Estimates for ideal, clean interfaces

{"compound": "orthorhombic CrB (010)/orthorhombic LaRh (010) stack", "method": "ML-estimated r2SCAN+rVV10", "interface separation energy [J m-2]": 3.16}
{"compound": "hexagonal NbSe2 (0001)/MgCu2-type HfMo2 (111) stack", "method": "ML-estimated r2SCAN+rVV10", "interface separation energy [J m-2]": 2.73}
{"compound": "P63/mmc Mg(0001) on P21/m Ir4Si5(100)", "method": "ML-estimated r2SCAN+rVV10", "interface separation energy [J m-2]": 2.09}
{"compound": "B32 LiGa (100)/anti-ThCr2Si2-type Gd2BiO2 (001) stack", "method": "ML-estimated r2SCAN+rVV10", "interface separation energy [J m-2]": 1.58}
{"compound": "Fd-3m Ge(110) on R-3m Ba3V2O8(0001)", "method": "ML-estimated r2SCAN+rVV10", "interface separation energy [J m-2]": 0.29}
{"compound": "trigonal Ti2O (10-10)/orthorhombic GeSe (100) stack", "method": "ML-estimated r2SCAN+rVV10", "remark": "this method failed a lab check: work of separation", "interface separation energy [J m-2]": 2.98}
{"compound": "Fm-3m Ni(100) on C2/c VS4(010)", "method": "ML-estimated r2SCAN+rVV10", "remark": "this method failed a lab check: work of separation", "interface separation energy [J m-2]": 2.31}
{"compound": "hexagonal SrPd5 (0001)/CuAu-type NbIr (110) stack", "method": "ML-estimated r2SCAN+rVV10", "interface separation energy [J m-2]": 4.99}